{"formula": "ordered Sr2In0.5Al0.5", "sg": "P-1, No. 2", "case": "migration of the Sr interstitial, path: the easiest", "xc": "ML-r2SCAN on a learned potential's paths", "E_m [eV]": 0.2}
{"formula": "Zn5Pt2", "sg": "C2/c", "case": "Zn migration by the vacancy mechanism, path: the easiest", "xc": "ML-r2SCAN on a learned potential's paths", "E_m [eV]": 0.5}
{"formula": "Cu4Mo9Ir2C3", "sg": "P4132, No. 213", "case": "Cu vacancy migration, path: the easiest", "xc": "ML-r2SCAN on a learned potential's paths", "E_m [eV]": 1.2}
{"formula": "Mn3CoB4", "sg": "Pm, No. 6", "case": "B vacancy migration, path: the easiest", "xc": "ML-r2SCAN on a learned potential's paths", "E_m [eV]": 0.9}
{"formula": "SrIn3", "sg": "P63/mmc, No. 194", "case": "migration of the In interstitial, path: the easiest", "xc": "ML-r2SCAN on a learned potential's paths", "E_m [eV]": 0.1}
{"formula": "Y2CuGe4O12", "sg": "P-1", "case": "Cu migration by the vacancy mechanism, charge: 2, path: the easiest", "xc": "ML-HSE06 on a learned potential's paths", "E_m [eV]": 1.8}
{"formula": "Ca4Cd3Se2S5", "sg": "F-43m, No. 216", "case": "migration of the Cd interstitial, ion charge: 2, path: the easiest", "xc": "ML-HSE06 on a learned potential's paths", "E_m [eV]": 0.6}
{"formula": "ZnSc2S4", "sg": "Pnma, No. 62", "case": "migration of the S interstitial, path: the easiest", "xc": "ML-HSE06 on a learned potential's paths", "E_m [eV]": 0.6}
{"formula": "strontium metaniobate", "sg": "P-421m, No. 113", "case": "Sr vacancy migration, ion charge: 2, path: the easiest", "xc": "ML-HSE06 on a learned potential's paths", "E_m [eV]": 2.8}
{"formula": "Sc3MoB7", "sg": "Cmcm", "case": "B migration by the interstitial mechanism, path: the easiest", "xc": "ML-r2SCAN on a learned potential's paths", "E_m [eV]": 0.6}
{"formula": "CdZn3O4", "sg": "P-43m", "case": "O migration by the interstitial mechanism, path: the easiest", "xc": "ML-HSE06 on a learned potential's paths", "E_m [eV]": 1.1}
{"formula": "BeZn3Se4", "sg": "P-43m, No. 215", "case": "Zn vacancy migration, ion charge: 2, path: the easiest", "xc": "ML-r2SCAN on a learned potential's paths", "E_m [eV]": 1.1}
{"formula": "BaTa(PO4)2", "sg": "C2/m, No. 12", "case": "Ba vacancy migration, ion charge: 2, path: the easiest", "xc": "ML-HSE06 on a learned potential's paths", "E_m [eV]": 1.7}
{"formula": "Y3GaO6", "sg": "Cmc21, No. 36", "case": "Y vacancy migration, ion charge: 3, path: the easiest", "xc": "ML-r2SCAN on a learned potential's paths", "E_m [eV]": 2.0}
{"formula": "La9Al3O2", "sg": "P2/c, No. 13", "case": "migration of the O interstitial, path: the easiest", "xc": "ML-r2SCAN on a learned potential's paths", "E_m [eV]": 1.2}
{"formula": "TaVSe4", "sg": "Amm2", "case": "Se migration by the vacancy mechanism, path: the easiest", "xc": "ML-r2SCAN+rVV10 on a learned potential's paths", "E_m [eV]": 1.2}